AgLa3SnS7 (space group C2/m) / ML-DFT-r2SCAN / hole mass 1.2 m₀
Na3Li2AgI2Br4 (space group Cmc21) / ML-DFT-HSE06 / estimated electronic band gap 4.2 eV
KLiGeO3 (space group P42nm) / ML-DFT-HSE06 / high-frequency dielectric constant ε∞ 2.6
MgTaCo2 (space group P4/mmm) / ML-DFT-r2SCAN / heat of formation -0.1 eV per atom